| Crystal | Space group | System | Functional | Remark | Result |
|---|---|---|---|---|---|
| platinum disulphide | No. 164 | N-on-S substitution (NS) | ML-r2SCAN+rVV10 with HSE06 band edges | further charges may be stable | trap level Et − Ev (0/-) 0.9 eV |
| Hf2PC | No. 194 | - | ML-r2SCAN, from the Fermi surface | - | direction-averaged plasma frequency 4.5 eV |
| C2/c Ta2O5(110) on Fd-3m LiGa(111) | - | - | ML-r2SCAN+rVV10 | this method failed a lab check | work of separation W_sep 1.6 J m⁻² |
| ordered Zr2BiAs0.5Sb0.5 | No. 164 | - | ML-r2SCAN meta-GGA | - | bulk modulus K 100 GPa |
| KSbO3 | Cmcm | - | ML-r2SCAN meta-GGA | - | estimated band-gap energy 2.8 eV |
| Zn3(SbO3)(PO4) | No. 8 | Zn diffusion via vacancies, ion charge: 2, path: the easiest | ML-HSE06 on a learned potential's paths | - | migration energy ΔEm 0.8 eV |
| amorphous Si0.74Ge0.26Ox | - | - | ML-r2SCAN+rVV10 | a learned potential made the glass | gravimetric density 2.6 g cm⁻³ |
| BaAu2SnSe4 | P422 | - | ML-HSE06 hybrid DFT | - | electronic contribution to the dielectric constant 6.8 |
| junction between β-AlGaO3 and β-Al0.75In0.5Ga0.75O3 grown on β-Al1.25Ga0.75O3(010) | - | - | an ML model of a dielectric-dependent hybrid + SOC | this method failed a lab check | valence-band edge of β-AlGaO3 above that of β-Al0.75In0.5Ga0.75O3 -0.1 eV |
| MgFe2Co5 | No. 55 | - | ML-r2SCAN meta-GGA | - | bulk modulus K 162 GPa |
| monolayer h-BN on Sn(101) | - | - | ML-r2SCAN+rVV10 with HSE06 band edges | this method failed a lab check | n-type Schottky barrier height 2.8 eV |
| amorphous Zr0.52Si0.24Hf0.24Ox | - | - | ML-r2SCAN meta-GGA | a learned potential made the glass | dielectric constant κ (static) 16 |
| scandium(0001)/lead(II) oxide (001) | - | - | ML-r2SCAN+rVV10 | this method failed a lab check | work of separation W_sep 1.0 J m⁻² |
| ZrSiO3 | No. 29 | - | ML-r2SCAN+U | - | heat of formation -3.0 eV per atom |
| Ti3Ga–aluminum phosphide (110) interface | - | - | ML-r2SCAN with HSE06 band edges | this method failed a lab check | n-type Schottky barrier height 0.4 eV |
| junction between In0.0625Al0.9375As0.3125Sb0.6875 and ZnTe0.875Se0.125 grown on InP(001) | - | - | ML-HSE06 + SOC | this method failed a lab check | conduction-band edge of ZnSe0.125Te0.875 above that of In0.0625Al0.9375As0.3125Sb0.6875 0.2 eV |